{"compound": "InxAl1−xP (x = 0.6875)/AlxGa1−xAs (x = 0.6875) heterojunction, pseudomorphic on GaAs(110)", "method": "ML-HSE06+SOC", "remark": "this method failed a lab check", "valence band offset Ev(In0.6875Al0.3125P) − Ev(Al0.6875Ga0.3125As) [eV]": -0.15}
{"compound": "In0.375Al0.5625Ga0.0625As/In0.6875Ga0.3125As0.375P0.625 heterojunction, pseudomorphic on In0.8125Al0.1875As(001)", "method": "ML-HSE06+SOC", "remark": "this method failed a lab check", "valence band offset Ev(In0.375Al0.5625Ga0.0625As) − Ev(In0.6875Ga0.3125As0.375P0.625) [eV]": -0.06}
{"compound": "InxGa1−xAs (x = 0.9375)/MgS1−xTex (x = 0.4375) heterojunction, pseudomorphic on InP(110)", "method": "ML-HSE06+SOC", "remark": "this method failed a lab check", "valence band offset Ev(In0.9375Ga0.0625As) − Ev(MgS0.5625Te0.4375) [eV]": 1.12}
{"compound": "AlxGa1−xP (x = 0.75)/GaAs1−xPx (x = 0.5) heterojunction, pseudomorphic on GaAs(001)", "method": "ML-HSE06+SOC", "remark": "this method failed a lab check", "valence band offset Ev(Al0.75Ga0.25P) − Ev(GaAs0.5P0.5) [eV]": -0.61}
{"compound": "AlAs/AlxGa1−xAs (x = 0.4375) heterojunction, pseudomorphic on AlAs(001)", "method": "ML-HSE06+SOC", "remark": "this method failed a lab check", "valence band offset Ev(AlAs) − Ev(Al0.4375Ga0.5625As) [eV]": -0.34}
{"compound": "AlAs0.5625Sb0.4375/In0.5625Al0.4375As0.5P0.5 on GaAs0.375Sb0.625(001)", "method": "ML-HSE06+SOC", "remark": "this method failed a lab check", "valence band offset Ev(AlAs0.5625Sb0.4375) − Ev(In0.5625Al0.4375As0.5P0.5) [eV]": 0.28}
{"compound": "In0.3125Al0.3125Ga0.375N/InxAl1−xN (x = 0.25) heterojunction, pseudomorphic on GaN(10−10)", "method": "ML-HSE06+SOC", "remark": "this method failed a lab check", "valence band offset Ev(In0.3125Al0.3125Ga0.375N) − Ev(In0.25Al0.75N) [eV]": 0.26}
{"compound": "Al0.875Ga0.125As0.625P0.375/In0.1875Ga0.8125P0.5Sb0.5 heterojunction, pseudomorphic on GaAs(001)", "method": "ML-HSE06+SOC", "remark": "this method failed a lab check", "valence band offset Ev(Al0.875Ga0.125As0.625P0.375) − Ev(In0.1875Ga0.8125P0.5Sb0.5) [eV]": -1.14}
{"compound": "In0.1875Al0.8125As0.3125P0.6875/MgS heterojunction, pseudomorphic on In0.3125Al0.6875P(001)", "method": "ML-HSE06+SOC", "remark": "this method failed a lab check", "valence band offset Ev(In0.1875Al0.8125As0.3125P0.6875) − Ev(MgS) [eV]": 2.00}
{"compound": "Al0.125Ga0.875P0.5Sb0.5/Si1−xSnx (x = 0.03125) heterojunction, pseudomorphic on ZnSe(001)", "method": "ML-HSE06+SOC", "remark": "this method failed a lab check", "valence band offset Ev(Al0.125Ga0.875P0.5Sb0.5) − Ev(Si0.96875Sn0.03125) [eV]": 0.37}
{"compound": "MgS1−xSex (x = 0.625)/InAs heterojunction, pseudomorphic on InAs(001)", "method": "ML-HSE06+SOC", "remark": "this method failed a lab check", "valence band offset Ev(MgS0.375Se0.625) − Ev(InAs) [eV]": -1.70}
{"compound": "GaAs1−xSbx (x = 0.5)/AlSb heterojunction, pseudomorphic on InP(001)", "method": "ML-HSE06+SOC", "remark": "this method failed a lab check", "valence band offset Ev(GaAs0.5Sb0.5) − Ev(AlSb) [eV]": -0.01}
{"compound": "InxGa1−xAs (x = 0.875)/MgS0.75Se0.125Te0.125 heterojunction, pseudomorphic on InP(001)", "method": "ML-HSE06+SOC", "remark": "this method failed a lab check", "valence band offset Ev(In0.875Ga0.125As) − Ev(MgS0.75Se0.125Te0.125) [eV]": 1.54}
{"compound": "In0.0625Ga0.9375As0.25P0.75/In0.1875Ga0.8125P on Si(110)", "method": "ML-HSE06+SOC", "remark": "this method failed a lab check", "valence band offset Ev(In0.0625Ga0.9375As0.25P0.75) − Ev(In0.1875Ga0.8125P) [eV]": 0.15}
{"compound": "Zn0.875Mg0.125Se0.6875Te0.3125/In0.875Ga0.125As0.4375P0.5625 heterojunction, pseudomorphic on InAs(001)", "method": "ML-HSE06+SOC", "remark": "this method failed a lab check", "valence band offset Ev(Zn0.875Mg0.125Se0.6875Te0.3125) − Ev(In0.875Ga0.125As0.4375P0.5625) [eV]": -0.27}
{"compound": "In0.0625Al0.75Ga0.1875N/AlN on GaN(0001)", "method": "ML-HSE06+SOC", "remark": "this method failed a lab check", "valence band offset Ev(In0.0625Al0.75Ga0.1875N) − Ev(AlN) [eV]": 0.06}